Approximate values from a learned model for real and hypothetical materials:

amorphous Y$_{0.8}$Si$_{0.2}$O$_{1.6}$/germanium insulator-semiconductor interface / ML-r2SCAN with hybrid band edges (remark: a learned potential made the glass; this method failed a lab check) / conduction-band offset ΔE$_c$ (insulator relative to the semiconductor): 2.9 eV
amorphous Si0.7Hf0.3O2 on 4H-SiC / ML-r2SCAN with hybrid band edges (remark: a learned potential made the glass; this method failed a lab check) / conduction-band offset ΔE$_c$ (insulator relative to the semiconductor): 2.2 eV
amorphous Sc$_{0.9}$Hf$_{0.1}$O$_{1.55}$/indium phosphide insulator-semiconductor interface / ML-r2SCAN with hybrid band edges (remark: a learned potential made the glass; this method failed a lab check) / conduction-band offset ΔE$_c$ (insulator relative to the semiconductor): 2.6 eV
amorphous boron sulfide/4H-SiC insulator-semiconductor interface / ML-r2SCAN with hybrid band edges (remark: a learned potential made the glass; this method failed a lab check) / conduction-band offset ΔE$_c$ (insulator relative to the semiconductor): 1.7 eV
amorphous Ge$_{0.8}$Al$_{0.2}$O$_{1.1}$/4H-SiC insulator-semiconductor interface / ML-r2SCAN with hybrid band edges (remark: a learned potential made the glass; this method failed a lab check) / conduction-band offset ΔE$_c$ (insulator relative to the semiconductor): 0.0 eV
amorphous Hf$_{0.6}$Y$_{0.4}$O$_{1.8}$/4H-SiC insulator-semiconductor interface / ML-r2SCAN with hybrid band edges (remark: a learned potential made the glass; this method failed a lab check) / conduction-band offset ΔE$_c$ (insulator relative to the semiconductor): 0.6 eV
amorphous B$_{0.8}$Ti$_{0.2}$O$_{1.6}$/gallium nitride insulator-semiconductor interface / ML-r2SCAN with hybrid band edges (remark: a learned potential made the glass; this method failed a lab check) / conduction-band offset ΔE$_c$ (insulator relative to the semiconductor): 2.4 eV
amorphous Hf0.8Si0.2O2 on InP / ML-r2SCAN with hybrid band edges (remark: a learned potential made the glass; this method failed a lab check) / conduction-band offset ΔE$_c$ (insulator relative to the semiconductor): 3.0 eV